Surrogate-model predictions

Crystal	Theory	Remark	Work of separation [J m⁻²]
rhombohedral AlF3(11-20)/monoclinic HfO2(10-1) interface	estimated r2SCAN+rVV10	-	1.78
fcc Au(110)/body-centered tetragonal In(001) interface	estimated r2SCAN+rVV10	-	2.15
tetragonal Nb5Ge3(110)/rhombohedral Ni3C(01-12) interface	estimated r2SCAN+rVV10	-	4.46
trigonal GeO2(10-10)/cubic KHgF3(110) interface	estimated r2SCAN+rVV10	-	1.71
hexagonal Ni3N(11-21)/hexagonal NbAu2(11-20) interface	estimated r2SCAN+rVV10	-	3.87
P-421c Pd4Se(100) on R-3 CaPdF6(01-12)	estimated r2SCAN+rVV10	this method failed a lab check: work of separation	1.19
tetragonal CoGa3(111)/trigonal Se(10-10) interface	estimated r2SCAN+rVV10	this method failed a lab check: work of separation	1.18
orthorhombic IrGe(011)/fcc Pd(100) interface	estimated r2SCAN+rVV10	-	3.3
fcc Au(111)/C15 ScNi2(100) interface	estimated r2SCAN+rVV10	-	3.23
cubic RbCaF3(110)/cubic CaTe(100) interface	estimated r2SCAN+rVV10	-	0.91
Pm-3n Nb3Te(110) on Pm-3m FeRh(111)	estimated r2SCAN+rVV10	-	4.73
D022 NbGa3(001)/α-Ti3SiC2(0001) interface	estimated r2SCAN+rVV10	-	4.31
cubic LaMg(111)/trigonal CaMg2Bi2(10-11) interface	estimated r2SCAN+rVV10	this method failed a lab check: work of separation	1.17
P-421m BaSe3(100) on P-3m1 CaZn2As2(0001)	estimated r2SCAN+rVV10	-	0.57
α-MoB(001)/cubic BP(110) interface	estimated r2SCAN+rVV10	this method failed a lab check: work of separation	2.5
tetragonal MoO2(101)/CaCu5-type ThIr5(10-10) interface	estimated r2SCAN+rVV10	-	2.88